Estimates from a network trained on simulations for known or invented materials (not calculations):

## junction between silicon and ZnSeTe (Te fraction 0.1875), strained to GaAs (001)
ML-HSE06+SOC results
remark: this method failed a lab check
ΔEv (Si relative to ZnSe₀.₈₁₂₅Te₀.₁₈₇₅): 0.46 eV

## tantalum dioxide (100)/zirconium(0001) interface
ML-r2SCAN+rVV10 results
remark: this method failed a lab check
work of separation: 3.15 J m-2